Estimates for ideal, clean interfaces

## In (101) (I4/mmm) covered by Cu₃Au (110) (Pm3̄m)
estimated r²SCAN+rVV10 results
work of separation: 2.16 J/m²

## F-43m InAs(110) on P2/c ScTaO4(110)
estimated r²SCAN+rVV10 results
work of separation: 0.47 J/m²

## TiSi (210) (Pnma) covered by Nb₃Al₂C (100) (P4₁32)
estimated r²SCAN+rVV10 results
work of separation: 3.45 J/m²

## Si₂N₂O (010) (Cmc2₁) covered by Ta₂B (101) (I4/mcm)
estimated r²SCAN+rVV10 results
remark: this method failed a lab check: work of separation
work of separation: 3.05 J/m²

## InTe (111) (Fm3̄m) covered by Ir₃Si (110) (I4/mcm)
estimated r²SCAN+rVV10 results
work of separation: 2.51 J/m²

## Im-3m Nb(110) on I41/a CaMoO4(001)
estimated r²SCAN+rVV10 results
remark: this method failed a lab check: work of separation
work of separation: 2.36 J/m²

## KI (110) (Fm3̄m) covered by NbAu₂ (112̄0) (P6/mmm)
estimated r²SCAN+rVV10 results
remark: this method failed a lab check: work of separation
work of separation: 0.73 J/m²

## RuO₂ (101) (P4₂/mnm) covered by TiTc (100) (Pm3̄m)
estimated r²SCAN+rVV10 results
work of separation: 4.49 J/m²

## I41/amd Zr9S2(101) on Pbcm PbO(100)
estimated r²SCAN+rVV10 results
remark: this method failed a lab check: work of separation
work of separation: 1.39 J/m²

## Ti₅Te₄ (100) (I4/m) covered by LaZn (110) (Pm3̄m)
estimated r²SCAN+rVV10 results
work of separation: 1.03 J/m²

## Ta₃AlC₂ (0001) (P6₃/mmc) covered by VRh₃ (100) (Pm3̄m)
estimated r²SCAN+rVV10 results
work of separation: 6.04 J/m²

## MoB₂ (101̄4) (R3̄m) covered by InTe (111) (Fm3̄m)
estimated r²SCAN+rVV10 results
work of separation: 1.44 J/m²